This document contains no calculations or measurements, only machine-learned estimates of what each named method would give. Some random noise has been added.

The ML-predicted HSE06 complex binding energy (sum of the two neutral formation energies minus that of the neutral pair) for an extra Au atom on the monolayer and C occupying one Mo site on neighbouring sites in MoTe2 monolayer is 2.3 eV.
As for a complex of a single Mn adatom and an added Ru atom on top of the layer at nearest-neighbour separation in MoSe2 monolayer, the defect-pair binding energy (all species neutral, positive for attraction) with ML-predicted HSE06 comes out at 2.1 eV.
As for Cl on O's site next to interstitial O in alpha-quartz GeO2 (P3121), the binding energy (positive if they attract) (between neutral defects) with ML-predicted HSE06 comes out at 2.7 eV.
Property: binding energy (positive if they attract) (between neutral defects); system: the Co(Zr)-Fe(Zr) complex in ordered Hf₀.₅Zr₀.₅O₂ (#7, ordered alloy phase); ML-predicted HSE06 value: 0.91 eV.
Next is Na on Si's site next to interstitial Mn in ZrSiO4 (I41/amd), where ML-predicted HSE06 puts the binding energy (positive if they attract) (between neutral defects) at 8.0 eV.
As for the (Au<sub>Zr</sub> + V<sub>O</sub>) complex in monoclinic ordered Hf<sub>0.5</sub>Zr<sub>0.5</sub>O<sub>2</sub> (Pc, alloy in an ordered configuration), the binding energy (positive if they attract) (between neutral defects) with ML-predicted HSE06 comes out at 4.9 eV.
For the Cl-Zn pair (Cl_N–Zn_i) in h-boron nitride, we find the ML-predicted HSE06 binding energy (energy cost of separating the pair) for neutral pair from neutral constituents to be 3.49 eV.
Q: What is the ML-predicted HSE06 binding energy E_b (positive if bound) for neutral defects for a vacancy of Cu next to interstitial Zn in Cu2O (Pn-3m)? A: about 3.37 eV.
Using ML-predicted HSE06, we find that the E_bind (positive means attraction) for neutral pair from neutral constituents for B on Zn's site next to Br on Te's site in ZnTe (F-43m) is 0.6 eV.
Going by ML-predicted HSE06, the association energy (neutral defects, positive = bound) for Se on O's site next to interstitial H in cubic Sc2O3 (Ia-3) should be 0.2 eV.
Checked the ML-predicted HSE06 pairwise binding energy for Sb at a site normally held by Te and substitutional Ni on the Te site side by side in MoTe2 monolayer (remark: all defects neutral) and got about 0.95 eV.
For a Moᵢ-Clᵢ pair in beta-Ga₂O₃ (C2/m), the ML-predicted HSE06 binding energy (positive if they attract) (between neutral defects) is 3.3 eV.
In ML-predicted HSE06, the defect-pair binding energy (all species neutral, positive for attraction) associated with one C atom adsorbed on the sheet and a single Co atom replacing Mo on neighbouring sites in MoSe2 monolayer is 2.29 eV.
System: Ba on the Zn site complexed with Fe on the Zn site (BaZn–FeZn) in ZnSe (zinc(II) selenide); functional: ML-predicted HSE06; binding energy of the complex for neutral defects (energy cost of separating the pair): 1.03 eV.
Turning to interstitial Mn next to interstitial S in ZrSiO4 (I41/amd), the ML-predicted HSE06 pairing energy for neutral pair from neutral constituents (positive if bound) amounts to about 3.4 eV.
System: a complex of a vanadium substitutional on Si and a F substitutional on O in alpha-quartz SiO2 (P3221, #154); functional: ML-predicted HSE06; binding energy (positive if they attract) (between neutral defects): about 1.63 eV.
